crystal & space group & functional & cohesive energy with spin-orbit coupling [eV/atom] \\
\hline
vanadium silver boride (V$_6$AgB) & Pm-3 & ML-DFT (r2SCAN) & 4.65 \\
intermetallic Ce$_2$RhIrIn$_4$ & Amm2 & ML-DFT (r2SCAN) & 4.22 \\
yttrium cobalt germanide (YCoGe) & P-1 & ML-DFT (r2SCAN) & 4.71 \\
calcium nickel telluride (Ca$_6$NiTe$_2$) & C2/m & ML-r²SCAN+rVV10 & 3.28 \\
yttrium magnesium silicide (Y$_2$Mg$_2$Si$_3$) & Cmcm & ML-DFT (r2SCAN) & 4.23 \\
intermetallic Ba$_2$MgCo$_2$ & Immm & ML-DFT (r2SCAN) & 2.79 \\
intermetallic CrTa$_3$ & Cm & ML-DFT (r2SCAN) & 6.54 \\
intermetallic Dy$_4$NiGa$_{12}$ & Im-3m & ML-DFT (r2SCAN) & 3.77 \\
In$_4$Ga$_6$Co$_2$B$_2$Ru & Cm & ML-DFT (r2SCAN) & 3.55 \\
Pt5HgP & P4/mmm & ML-DFT (r2SCAN) & 4.50 \\
Bi2Nb4O13 & Cmc21 & ML-DFT (r2SCAN) & 5.89 \\
strontium palladium antimonide (Sr$_2$Pd$_5$Sb$_2$) & P4/mmm & ML-DFT (r2SCAN) & 3.90 \\
intermetallic Bi$_6$Rh$_3$Au & P2$_1$/m & ML-DFT (r2SCAN) & 3.10 \\
intermetallic Sr$_2$NiZn$_2$ & C2/m & ML-DFT (r2SCAN) & 2.39 \\
mercury aluminum telluride (HgAl$_6$Te$_4$) & P-1 & ML-r²SCAN+rVV10 & 3.09 \\
barium chromium antimonide (BaCrSb$_{11}$) & C2/m & ML-DFT (r2SCAN) & 2.69 \\